| Crystal | Symmetry | Functional | Result |
|---|---|---|---|
| V5WSi2 | P-4m2, tetragonal | ML-r2SCAN meta-GGA | plasma frequency 3.18 eV |
| Sr9Ac2Ti10FeO33 | P-1, triclinic | ML-r2SCAN+rVV10, from the Fermi surface | mean plasma frequency 1.03 eV |
| Pd8NiSb2 | C2/m, monoclinic | ML-r2SCAN meta-GGA | plasma frequency 3.72 eV |
| Sc5C4O | Immm | ML-r2SCAN meta-GGA | plasma frequency 3.44 eV |
| MnRu2Ge | P21/m, monoclinic | ML-r2SCAN meta-GGA | plasma frequency 2.78 eV |
| AuZn2Ga8 | C2/m | ML-r2SCAN meta-GGA | plasma frequency 6.29 eV |
| MnPd2Pt9 | P4/mmm, tetragonal | ML-r2SCAN meta-GGA | plasma frequency 5.41 eV |
| Sc8Ti24Nb9Cu9Ir2 | P4/mbm, tetragonal | ML-r2SCAN meta-GGA | plasma frequency 1.87 eV |
| Ac3NO2 | Cm, monoclinic | ML-r2SCAN meta-GGA | plasma frequency 3.61 eV |
| MnPt4Zn3 | I4/mmm | ML-r2SCAN meta-GGA | plasma frequency 4.65 eV |
| YW3V8 | P3m1, trigonal | ML-r2SCAN meta-GGA | plasma frequency 2.56 eV |
| BaSr2Ca9 | P2/c | ML-r2SCAN meta-GGA | plasma frequency 2.12 eV |